formula  symmetry  system  theory  IP [eV]
LiO9P3Zn  P212121, No. 19  (111) face  ML-DFT-r2SCAN  7.3
N3WY  R3c, No. 161  (11-20) face  ML-r2SCAN+rVV10  5.8
Mn5Na2O10Sr3  P-1, No. 2  (001) face  ML-r2SCAN+U+rVV10  3.4
GeO6Sb2Ti  P21/c, No. 14  (110) face  ML-DFT-r2SCAN  5.6
GeF2  R-3m  (10-14) surface  ML-r2SCAN+D4  6.7
C13H13N5S  P-1, No. 2  (100) face  ML-r2SCAN+rVV10  5.1
GaHg2LiS4  Pmn21, No. 31  (120) face  ML-r2SCAN+rVV10  6.1
HfO5SbTl  Pna21, No. 33  (210) face  ML-DFT-r2SCAN  6.0
Ca4Sb2Te  I-42d, No. 122  (100) face  ML-r2SCAN+rVV10  4.2
Cs5InS4  Pbca, No. 61  (210) face  ML-r2SCAN+rVV10  3.1
AlF4Rb  I4/mcm, No. 140  (001) face  ML-DFT-r2SCAN  6.7
As2PaRb  R-3m, No. 166  (0001) face  ML-DFT-r2SCAN  1.5